BaScAs (P4/nmm), As and Sc on each other's sites, charge: 0 / ML-r2SCAN+rVV10 / energy to exchange two nearby atoms 3.7 eV
CsNiFeF6 (Imma), F vacancy / ML-DD-RSH-CAM (remark: further charges may be stable) / transition level above valence band (+1/0) 4.8 eV
K$_2$Na$_2$Mg$_3$H$_{10}$ (C2, monoclinic) / ML-r2SCAN / static dielectric constant 10
P4$_2$/mnm GeO$_2$ (110) with a Pnma Sb$_2$S$_3$ (100) overlayer / ML-r2SCAN+rVV10 (remark: this method failed a lab check) / work of separation 0.5 J/m²
melt-quenched amorphous GeSbTeS (atomic ratio Ge:Sb:Te:S = 25:17:36:22) / ML-r2SCAN+D3 (remark: a learned potential made the glass) / formation energy -0.1 eV/atom
Gd$_8$Lu$_7$ScO$_{24}$ (P$\bar{1}$, triclinic) / ML-r2SCAN / hole mass 4 m_e
Na3Rh2NpS6 (C2/m) / ML-r2SCAN / formation energy -1.2 eV per atom
Ca$_4$NbCr$_2$NiO$_{12}$ (C2/m, monoclinic), oxygen vacancy hopping, ion charge: -2, path: the easiest / ML-r2SCAN on a learned potential's paths / migration barrier 0.7 eV
C2/c YNbO4(010) on P42/mnm TiO2(110) / ML-r2SCAN+rVV10 with HSE06 band edges / valence offset (film less substrate) -0.7 eV
Ni2Pt3 (R-3m), (01-15) surface / ML-r2SCAN / surface energy 1.7 J/m²
AlAsP (P content 31.25%)/GaAsSb (Sb content 43.75%) interface grown on GaAs(001) / ML-HSE06 with spin–orbit coupling (remark: this method failed a lab check) / hole barrier from the first layer into the second -1.3 eV
bismuth (R$\bar{3}$m, rhombohedral), dilute Sc solute / ML-r2SCAN+rVV10 / heat of solution from its element -0.1 eV
Cs$_2$NaBi(0001) surface (P6$_3$/mmc, hexagonal) / an ML model of the study of adsorption in HSE06+D4 (starting from r2SCAN's structures) / adsorption energy of CO by HSE06+D4 -0.3 eV
ReIn3Se4 (P-43m), (100) surface / ML-r2SCAN+rVV10 / ionization potential 4.6 eV
NaYGaSbO$_6$ (Pca2$_1$, orthorhombic) / ML-r2SCAN+rVV10 / mean electron effective mass 0.4 electron masses
amorphous Si0.9Y0.1O1.95 on monolayer MoSe2 / ML-r2SCAN with hybrid band edges (remark: a learned potential made the glass; this method failed a lab check) / electron barrier 2.5 eV